* TlLuO2 (space group R-3m), interstitial H: ML-r2SCAN with HSE06 band edges (remark: further charges may be stable) E(+/0) - E_VBM 1.58 eV
* Zn2Pd3O8 (space group Cm, No. 8): ML-r2SCAN+rVV10 predicted band gap E_g 1.00 eV
* Sr2Pd3AgAu4 (space group P-4m2, No. 115): ML-r2SCAN meta-GGA K_0 92 GPa
* Cs15Rb5Mn3Co9O24 (space group P63/m): ML-r2SCAN+U effective mass of a hole (m*_h) 39 m_e